Estimates, from a fitted model

Columns: ML-estimated Debye temperature [K]; ML-estimated linear coefficient of thermal expansion [10⁻⁶ K⁻¹]; ML-estimated thermal conductivity [W m⁻¹ K⁻¹]; ML-estimated atomic volume [Å³]; ML-estimated rigidity modulus [GPa]
FeMn6CeSi2Ge, 416 14.0 3.3 14.47 77
MnCo4La (#191), 287 10.7 11 15.01 40.4
Sn13Pt4La3 (#223), 218 13.4 13 24.1 34.1
CaGe3Ir, 250 12.8 17 19.16 31.8
Ta2Zr4O, 250 7.7 5.8 18.64 60
ZnDyAs2, 266 13.0 4.6 21.1 39.4
MgRh2Pb, 280 13.0 61 16.17 55
Ba3.8Sr0.2Al20Au3, 327 15.0 17 21.7 36.0